{"formula": "monoclinic Ba2Sr3OsSO12", "sg": "C2/m", "xc": "ML-DD-r2SCANH with spin-orbit coupling", "DD-r²SCANH E_g(min. direct) − E_g(fundamental) [eV]": 0.04}